The following values are all machine-learning estimates of the named functional's results, rather than calculations or measurements. Some random noise has been added.

In ML-predicted r2SCAN, the dopant segregation energy (positive if the dopant prefers the semiconductor interior to every interface site) associated with RhSi (FeSi type) on SiGe(110) with a substitutional Bi atom at the interface (remark: an idealized interface) is -1.2 eV.
The bulk-to-interface segregation energy that ML-predicted r2SCAN assigns to an interface between amorphous Ba0.8La0.2O1.1 and Si(001) containing Al at an interstitial site (remark: an idealized interface; a learned potential made the glass) is -3.4 eV.
According to ML-predicted r2SCAN, the segregation energy (minimum dopant energy over interface sites minus its energy within the semiconductor) for the Ru_i defect where AuGa meets SiGe(110) (remark: an idealized interface) equals -1.5 eV.
The ML-predicted r2SCAN value of the segregation energy per dopant atom for P on the Si sublattice at the interface that Si(110) forms with TiAl2 (relaxed from COD 1528043) (remark: an idealized interface) is about -0.9 eV.
In ML-predicted r2SCAN, the interface segregation energy associated with the Te_Ge substitutional defect at the interface between Sr and Ge(111) (remark: an idealized interface) is -1.82 eV.
Turning to the Na interstitial at the interface that Ge(001) forms with Nb5Si3 (remark: an idealized interface), the ML-predicted r2SCAN dopant segregation energy (best interface site relative to the semiconductor interior, negative if the interface is preferred) amounts to -1.0 eV.
According to ML-predicted r2SCAN, the segregation energy (negative when the best interface site is more stable than a site inside the semiconductor) for Mn at an interstitial site at the boundary between SiGe(001) and a film of HfSi2 (C49) (remark: an idealized interface) equals -3.0 eV.
Modelling a substitutional P atom at the junction of V5Si3 and SiGe(110) (remark: an idealized interface) with ML-predicted r2SCAN, one finds that the best-site segregation energy (interface minus semiconductor interior) is about -1.51 eV.
Within the ML-predicted r2SCAN approximation, the interface segregation energy (referenced to the dopant inside the semiconductor, negative if the best interface site attracts it) for Ni at an interstitial site at an interface site in the Mo3Ge/Si(110) stack (remark: an idealized interface) takes the value -1.45 eV.
Going by ML-predicted r2SCAN, the interfacial segregation energy (energy at the preferred interface site, taking the semiconductor interior as zero) for a substitutional Ga atom placed at the Ni3Ge-on-Si(001) interface (remark: an idealized interface) should be -0.8 eV.
Evaluating the dopant segregation energy (positive if the dopant prefers the semiconductor interior to every interface site) for one S atom in place of a host Si atom at the buried interface of Au2Ga-covered Si(001) (remark: an idealized interface) with ML-predicted r2SCAN gives -2.0 eV.
For Sb occupying one Si site at the boundary between SiGe(110) and a film of YPb2 (remark: an idealized interface), we find the ML-predicted r2SCAN segregation energy (minimum dopant energy over interface sites minus its energy within the semiconductor) to be about -1.30 eV.
As for N on the Si sublattice at the junction of Sb and Si(110) (remark: an idealized interface), the minimum segregation energy (interface minus semiconductor interior, at the most favourable site) with ML-predicted r2SCAN comes out at about -1.8 eV.
When the F interstitial where YGe meets Si(111) (remark: an idealized interface) is treated with ML-predicted r2SCAN, the segregation energy (minimum dopant energy over interface sites minus its energy within the semiconductor) is about -2.3 eV.
